Surrogate-model predictions

Formula & Space group & System & Theory & Remark & Result \\
\hline
HfZrO4 & Pc & Sc on the Hf sublattice next to La on the Zr sublattice, an ordered alloy & ML-estimated HSE06 & shallow levels aren't counted & depth of the 0/-2 level below the CBM 4.32 eV \\
4H-SiC & - & Ga at a Si site paired with a Cr interstitial & estimated HSE06 & shallow levels aren't counted & +1/0 level below the conduction band minimum 1.54 eV \\
HfO2 & Pca21 & nearest-neighbour configuration of Sr at a site normally held by Hf and In substituting for Hf & ML-predicted HSE06 & shallow levels aren't counted & depth of the +1/0 level below the CBM 5.52 eV \\
cubic AlAs & - & extra, interstitial H atom beside B substituting for Al & ML-predicted HSE06 & shallow levels aren't counted & +1/-1 thermodynamic level below the CBM 1.11 eV \\
β-Si3N4 & - & Mg at a site normally held by Si paired with C at a site normally held by Si at nearest-neighbour distance & ML-HSE06 & shallow levels aren't counted & distance of the 0/-1 level below the conduction band 4.84 eV \\
rutile GeO2 & - & 1NN complex of F at a site normally held by O with Ag at a site normally held by Ge & ML-predicted HSE06 & shallow levels aren't counted & energy of the 0/-1 transition below the conduction band bottom 2.59 eV \\
C-type Y2O3 & - & interstitial C next to a single Na atom replacing Y & ML-HSE06 & shallow levels aren't counted & E_C − ε(-2/-3) 1.18 eV \\
anatase (TiO2) & - & single Ba atom replacing Ti in the first coordination shell of the C-on-O substitution & ML-estimated HSE06 & shallow levels aren't counted & transition level below conduction band (+4/+2) 0.88 eV \\
bixbyite In2O3 & Ia-3 & nearest-neighbour pair of Cl at a site normally held by O and one O atom in an interstitial position & surrogate HSE06 & shallow levels aren't counted & depth of the +2/+1 level below the CBM 2.17 eV \\
zinc-blende CdTe & - & nearest-neighbour pair of one Mo atom in place of a host Cd atom and the Cr interstitial & ML-predicted HSE06 & shallow levels aren't counted & +2/+1 thermodynamic level below the CBM 1.08 eV \\
sinoite (Si2N2O) & - & O_N-Ti_Si complex & ML-estimated HSE06 & shallow levels aren't counted & ε(-2/-3) measured down from the conduction band edge 0.29 eV \\
Cu2O & Pn-3m & H_i-Li_i complex & surrogate HSE06 & shallow levels aren't counted & CBM-referenced depth of ε(+1/0) 1.4 eV \\
monoclinic ZrO2 & P21/c & C interstitial beside a N atom occupying an O site & surrogate HSE06 & shallow levels aren't counted & transition level below conduction band (0/-1) 1.8 eV \\
cubic GaP & - & one Cl atom in place of a host P atom immediately neighbouring the Si-on-Ga substitution & ML-estimated HSE06 & shallow levels aren't counted & transition level below conduction band (+2/+1) 1.34 eV \\
h-BN & P63/mmc & Cl on N's site next to N on B's site & estimated HSE06 & shallow levels aren't counted & 0/-1 thermodynamic level below the CBM 0.46 eV \\
alpha-Al2O3 & R-3c & Cu on Al's site next to Te on O's site & estimated HSE06 & shallow levels aren't counted & 0/-1 level below the conduction band minimum 5.27 eV \\